Machine-learning estimates for known or invented materials

| compound | symmetry | system | functional | result |
|---|---|---|---|---|
| sodium hexatitanate (Na<sub>2</sub>Ti<sub>6</sub>O<sub>13</sub>) | C2/m, #12 | at a temperature of 300 K | ML-DFT-r2SCAN | isotopically pure lattice thermal conductivity 2.1 W/(m K) |
| Ba4HfAs4 | Im-3 | temperature: 300 | ML-DFT-r2SCAN | mean lattice thermal conductivity with one isotope of each element at 300 K by the Boltzmann equation in r2SCAN 1.0 W/(m K) |
| Li<sub>2</sub>BeBCN | P-6m2, #187 | - | ML-DFT-r2SCAN | mean lattice thermal conductivity with one isotope of each element at 300 K by the Boltzmann equation in r2SCAN 49 W/(m K) |
| Ba<sub>2</sub>Al<sub>2</sub>Te<sub>5</sub> | Pc, #7 | - | ML-r²SCAN+rVV10 | mean lattice thermal conductivity with one isotope of each element at 300 K by the Boltzmann equation in r2SCAN 0.4 W/(m K) |